Formula  Space group  Functional  Vibrational free energy (600 K) [meV/atom]
AgPt₂As₃O₁₂  R3̄c  ML-r2SCAN meta-GGA  -43